Values estimated by a neural network (not calculations)

BiInO3/BaSnO3 on BaSn0.5Ti0.5O3(001) by an ML model of a dielectric-dependent hybrid + spin-orbit coupling (remark: this method failed a lab check) → electron barrier from the first layer into the second -1.5 eV
YB12/Ge(001) metal-semiconductor junction by ML-r2SCAN with HSE06 band edges (remark: this method failed a lab check) → electron barrier 0.5 eV